Approximate values: calculated results with some random noise added.

The approximate HSE06 + spin-orbit coupling result for the electron SBH shift of In for Si in plane 1 (site 2, with 1 Ti, 1 Ge and 3 Si as neighbours) at a contact of amorphous Ti0.50(Si,Ge)0.50 on Si0.5Ge0.5, wide sample 9 is about -0.04 eV.
Note that the approximate r²SCAN (VASP, relaxed) electron SBH shift for Ga for Si in plane 1 (site 1, with 2 Ti, 2 Ge and 1 Si as neighbours) at a contact of amorphous Ti0.50(Si,Ge)0.50 on Si0.5Ge0.5, sample 10 is about -0.07 eV.
Our approximate r²SCAN (VASP, unrelaxed) estimate of the electron SBH shift for S_Si in the film at the a-Ti0.50Si0.50/Si interface (wide sample 4, site 1, coordination: 2 Ti, 4 Si) is about 0.0 eV.
System: In substituting for Si in plane 4 (site 4, 4 Si neighbors) at the a-Pt0.50Si0.50/Si interface, sample 1; functional: approximate r²SCAN (VASP, relaxed, spin orbit: False); electron SBH shift: about 0.25 eV.
[approximate HSE06 + spin-orbit coupling] The electron SBH shift for Al substituting for Ge in an amorphous Ti0.50(Si,Ge)0.50 contact film on Si0.5Ge0.5 (sample 3, site 13, 8 Ti and 1 Si neighbors) is about -0.08 eV.
Note that the approximate r²SCAN (VASP, relaxed) electron SBH shift for wide sample 9 of the Si0.5Ge0.5/amorphous Ti0.50(Si,Ge)0.50 junction with Ge replaced by Sb at site 7 of atomic plane 2 (neighbour shell of 1 Ti, 2 Ge and 1 Si) is -0.07 eV.
The approximate r²SCAN (VASP, relaxed) result for the electron SBH shift of the Se_Si defect coordinated to 1 Co and 3 Si at site 1 in plane 1 of Si/a-Co0.50Si0.50 junction sample 2 is -0.4 eV.
Evaluating the electron SBH shift for the P_Si defect coordinated to 2 Pt and 2 Si at site 1 in plane 1 of Si/a-Pt0.50Si0.50 junction sample 3 with approximate r²SCAN (VASP, unrelaxed, k points: 4, spin orbit: False) gives about -0.23 eV.
For a system consisting of the boron impurity replacing the silicon atom at site 3 (surrounded by 4 Ti and 2 Si) in atomic plane 1 of sample 6 of an amorphous Ti0.50(Si,Ge)0.50 contact to Si0.5Ge0.5, the approximate r²SCAN (VASP, relaxed) electron SBH shift is 0.07 eV.
Next is the Al_Si defect coordinated to 1 Ti and 4 Si at site 4 in plane 2 of Si/a-Ti0.50Si0.50 junction sample 4, where approximate r²SCAN (VASP, relaxed, force limit: 0.01) puts the electron SBH shift at 0.4 eV.
Next is As substituting for Ge in the amorphous layer at the Ti0.33(Si,Ge)0.67/Si0.5Ge0.5 interface (site 5, coordinated by 5 Ti, 1 Ge and 1 Si, sample 2), where approximate r²SCAN (Ansatz, on VASP's structure, k points: 4) puts the electron SBH shift at 0.12 eV.
